Estimates, from a fitted model

# ML-estimated band gap [eV]; ML-estimated Debye temperature [K]; ML-estimated bulk modulus K [GPa]
FeSbO3: 1.9, 402, 100
C<sub>2</sub>MnN<sub>3</sub>O<sub>3</sub>P: 4.7, 355, 45
Bi<sub>2</sub>Te<sub>0.25</sub>Se<sub>2.75</sub>: 0.35, 177, 41
AlO3Tl: 2.8, 449, 200
ClCrNa<sub>3</sub>O<sub>4</sub> (P4/nmm): 3.0, 322, 32
Hg1.85Pb0.15TeO3: 2.4, 159, 42
SrCdGe2O6: 4.1, 388, 100
YbErTeBr4: 2.2, 143, 24